Surrogate-model predictions

We ran ML-r²SCAN+rVV10 on the trigonal Ag2F(10-10)/tetragonal MgF2(101) interface (remark: this method failed a lab check: work of separation) and found that its ideal work of separation (W_sep) is 0.79 J/m^2.